O13 P4 Sr3 (space group P-1, #2), diffusion of interstitial P, ion charge: 2, path: the easiest by ML-r2SCAN on a learned potential's paths -> migration barrier 1.1 eV
Y2SiO5(−111)–Cu(111) interface by ML-r2SCAN+rVV10 with HSE06 band edges -> electron barrier 3.0 eV